Estimates from a network trained on simulations for materials that may not exist (not calculations)

Formula & Functional & Remark & E$_{form}$ [eV atom⁻¹] \\
\hline
non-crystalline In$_2$O$_3$–ZnO–Ga$_2$O$_3$–SiO$_2$ (63 mol% In$_2$O$_3$, 25.2 mol% ZnO, 5 mol% Ga$_2$O$_3$, 6.7 mol% SiO$_2$) & ML-r2SCAN+rVV10 & a learned potential made the glass & -1.82 \\